Calculated results with some random noise added

Formula, Case, Method, Remark, Association energy for S_O(+8) + Y_Hf(-1) → S_O–Y_Hf(+7) [eV]
monoclinic HfO2, S_O-Y_Hf pair, approximate HSE06, S_O–Y_Hf(+7) may not be converged; S_O(+8) may not be converged; a level of S_O–Y_Hf may be missing, 1.98